# Estimates from a network trained on simulations for materials that may not exist (not calculations)

ML-r2SCAN+rVV10 predicts that the (001) facet of PdCrTe4 (palladium chromium telluride) (C2/m) has a vacuum work function of 5.11 eV. ML-DFT (r2SCAN) gives KGaSb4 (potassium gallium antimonide) (Pnma) (at 300 K) an isotopically pure lattice thermal conductivity of 1.58 W/m·K. ML-DFT (r2SCAN) gives the amorphous SiO2/HfO2 interface modified by an oxide layer of 75 at.% Pm and 25 at.% Ta on a cation basis (remark: a learned potential made the glass; this method failed a lab check; the HfO2 is largely crystalline) a threshold-voltage change (ΔVTH) of -0.401 V. ML-DFT (r2SCAN) predicts that CuGeO (P4/m) has a predicted energy gap of 0.00 eV. ML-DFT (r2SCAN) predicts that the (10-12) facet of Hf5Al3In5Ge2 (hafnium aluminum indium germanide) (P6_3/mmc) has a vacuum work function of 4.09 eV. ML-r2SCAN+U gives La3CeSe4Cl4 (Pmm2) a me* of 2.54 m_e. ML-r2SCAN+rVV10 predicts that Fm-3m SrTe(100) on Pnma BiF3(010) (remark: this method failed a lab check) has a work of separation (WoS) of 0.70 J/m2. ML-r2SCAN with HSE06 band edges gives Ni5Ga3 on 4H-SiC(0001) (remark: this method failed a lab check) a Schottky barrier height for electrons of 1.36 eV. ML-DFT (r2SCAN) gives ThFePN (P4/nmm) (remark: without LO-TO splitting) a top zone-centre optical mode of 610 cm-1. ML-r2SCAN+rVV10 predicts that the CaB2O4(001) (Pbcn)/NbB(111) (Cmcm) interface (remark: this method failed a lab check) has a work of separation (WoS) of 1.06 J/m2. ML-DFT (r2SCAN) gives Bi in Mo at 400 K a Gibbs energy of GB segregation of -1.65 eV. ML-DFT (r2SCAN) predicts that LaNiB5O10 (P2_1/c) has a shear modulus of elasticity of 89 GPa.